Formula, Space group, Case, Theory, Remark, Result
BaVNpO6, P-31c, -, ML-r²SCAN, -, mean electron effective mass 9.4 electron masses
interface of GaAs0.1875Sb0.8125 with In0.0625Ga0.9375Sb on InAs(001), -, -, ML-HSE06 with spin–orbit coupling, this method failed a lab check, hole barrier from the first layer into the second -0.08 eV
P-3m1 Tm2O2S(0001) on Fm-3m RbI(100), -, -, ML-r²SCAN+rVV10 with HSE06 band edges, 4f levels left out, valence offset (film less substrate) 0.56 eV
Mg5Ga2/GaAs(110) metal-semiconductor junction, -, -, ML-r²SCAN, -, interface energy 0.37 J/m²
Ca6Ni2In, Immm, -, ML-r²SCAN, -, shear modulus 16.7 GPa
tetragonal YB4(001) on cubic CdSe(110), -, -, ML-r²SCAN+rVV10 with HSE06 band edges, this method failed a lab check, electron barrier -0.11 eV
Ba7Rh3, P63mc, -, ML-r²SCAN, -, estimated band gap 0.00 eV
interface between Ta(110) and O-terminated PtCoO2(01−11), -, -, ML-r²SCAN+rVV10, this method failed a lab check, work of separation 4.37 J/m²
Sc3Ir2Al3, Immm, -, ML-r²SCAN, -, shear modulus 59 GPa
MgTiIrAl, F-43m, Bi incorporated on the Al sublattice, ML-r²SCAN with HSE06 band edges, further charges may be stable, transition level above valence band (0/-1) 1.31 eV
C14Br15Cl2HgN3, P-1, -, ML-r²SCAN+rVV10, -, estimated band gap 2.57 eV
LaSc2Ta2WN6, C2221, -, ML-r²SCAN, -, bulk modulus 261 GPa
LiInSeS, Cc, (11-1) surface, ML-r²SCAN, -, ionization potential 6.11 eV
"amorphous silicon lanthanum oxynitride (La/(Si+La) = 0.2, N/(N+O) = 0.23)", -, -, ML-r²SCAN, a learned potential made the glass, estimated gap with tail states 3.49 eV
Sc5Si3/SiGe(110) metal-semiconductor junction, -, -, ML-r²SCAN, -, interface energy 0.46 J/m²
Ti0.76Zr0.16Ni0.08 metallic glass, -, -, ML-r²SCAN, a learned potential made the glass; the modulus is about 15% above a fully relaxed glass's, Young's modulus 82 GPa